Estimated by a model fitted to DFT

zincite (ZnO), complex of an interstitial Fe atom and N replacing O (Fe_{i}–N_{O})
functional: ML-HSE
association energy for neutral defects (isolated defects minus complex): 2.04 eV

monoclinic ordered Hf0.5Zr0.5O2 (Pc, monoclinic), complex of an interstitial Cu atom and Ga replacing Hf (Cu_{i}–Ga_{Hf}), compositionally ordered alloy
functional: ML-estimated HSE
remark: shallow levels aren't counted
Ec − ε(0/2-): 0.7 eV

θ-Al2O3, complex of Ta replacing Al and Hf replacing Al (TaAl–HfAl)
functional: ML-predicted HSE
association energy for neutral defects (isolated defects minus complex): 1.14 eV

3C-SiC (F-43m), P on Si's site next to Sn on Si's site
functional: surrogate HSE
association energy for neutral defects (isolated defects minus complex): 0.02 eV

cubic Y2O3 (Ia-3, cubic), V_{O}-mediated S_{O} diffusion, bixbyite, doubly positive
functional: surrogate r²SCAN
migration barrier: 1.63 eV

monoclinic HfO2, complex of an interstitial Cu atom and Mo replacing Hf (Cu_{i}–Mo_{Hf})
functional: ML-estimated HSE
association energy for Mo_{Hf}[2+] + Cu_{i}[2+] ⇌ (Mo_{Hf}-Cu_{i})[4+] (isolated defects minus complex): -0.78 eV

β-Ga2O3, complex of In replacing Ga and I replacing O (InGa–IO)
functional: estimated HSE
remark: shallow levels aren't counted
ε(3+/2+) − Ev: 0.48 eV

rhombohedral LaAlO3 (R-3c), C on O's site next to Li on Al's site
functional: ML-estimated HSE
remark: shallow levels aren't counted
ε(2+/0) − Ev: 3.05 eV

rutile GeO2 (P42/mnm, tetragonal), complex of Zr replacing Ge and Y replacing Ge (ZrGe–YGe)
functional: ML-HSE
association energy for Y_{Ge}[0] + Zr_{Ge}[0] ⇌ (Y_{Ge}-Zr_{Ge})[0] (isolated defects minus complex): 0.18 eV

tetragonal ZrSiO4 (I41/amd, tetragonal), Ti interstitial migration, zircon-type, triply positive
functional: ML-HSE
migration barrier: 0.59 eV

cubic AlAs, complex of an interstitial H atom and P replacing Al (H_{i}–P_{Al})
functional: ML-predicted HSE
association energy for P_{Al}[2+] + H_{i}[-] ⇌ (P_{Al}-H_{i})[+] (isolated defects minus complex): 1.56 eV

bixbyite In2O3 (Ia-3, cubic), complex of Te replacing O and F replacing O (TeO–FO)
functional: surrogate HSE
remark: shallow levels aren't counted
ε(3+/+) − Ev: 1 eV

diamond cubic Si (Fd-3m, cubic), complex of a Si self-interstitial and Pd on a lattice site (Si_{i}–Pd_{Si})
functional: ML-HSE
association energy for Pd_{Si}[0] + Si_{i}[2+] ⇌ (Pd_{Si}-Si_{i})[2+] (isolated defects minus complex): 1.8 eV

2H-WSe2, complex of Mo replacing W and F replacing Se (MoW–FSe)
functional: ML-estimated HSE
association energy for Fermi energy at the conduction band edge (isolated defects minus complex): 0.16 eV

wurtzite AlN (P63mc), P on N's site next to a vacancy of Al
functional: estimated HSE
remark: shallow levels aren't counted
ε(+/0) − Ev: 2.03 eV

cubic GaP (F-43m, cubic), Sb interstitial migration, zinc-blende, singly positive
functional: ML-r²SCAN
migration barrier: 0.9 eV

cubic C (Fd-3m, cubic), complex of Sn on a lattice site and Co on a lattice site (SnC–CoC)
functional: ML-HSE
association energy for Co_{C}[2+] + Sn_{C}[0] ⇌ (Co_{C}-Sn_{C})[2+] (isolated defects minus complex): 0.8 eV

cubic CdTe (F-43m, cubic), P interstitial migration, zinc-blende, net charge +5
functional: ML-r²SCAN
migration barrier: 1.76 eV

zinc-blende InP, complex of an interstitial O atom and As replacing P (O_{i}–As_{P})
functional: ML-estimated HSE
association energy for Fermi energy at the conduction band edge (isolated defects minus complex): 0.06 eV

cubic Sc2O3 (Ia-3, cubic), Cu interstitial migration, bixbyite, singly positive
functional: ML-predicted r²SCAN
migration barrier: 0.8 eV

BN (F-43m), Pt migration by the interstitial mechanism, zinc-blende, charge 0
functional: ML-predicted r²SCAN
migration barrier: 1.61 eV

tetragonal SnO, complex of Nb replacing Sn and N replacing O (NbSn–NO)
functional: ML-estimated HSE
association energy for neutral defects (isolated defects minus complex): 1.06 eV

quartz (SiO2) (P3221, trigonal), complex of an interstitial Na atom and F replacing O (Na_{i}–F_{O})
functional: surrogate HSE
remark: shallow levels aren't counted
ε(2+/0) − Ev: 3.79 eV

beta-Si3N4, complex of Sr replacing Si and Mg replacing Si (SrSi–MgSi)
functional: surrogate HSE
remark: shallow levels aren't counted
ε(0/-) − Ev: 1.23 eV